Surrogate-model predictions

At the surrogate r2SCAN+rVV10 level, CuS(0001)/K₂O(111) (remark: this method failed a lab check: work of separation) shows a work of separation of 0.7 J/m².